Calculated results with some random noise added

## α-quartz SiO2 (P3221), Al_Si-Hf_Si complex
approximate HSE06 results
remark: the host may rearrange around Al_Si–Hf_Si(+1)
transition level above valence band (+1/0): -0.02 eV

## polar orthorhombic HfO2, vacant O site with substitutional Ti on the Hf site as its nearest neighbour
approximate HSE06 results
+1/-1 thermodynamic level (from VBM): 4.67 eV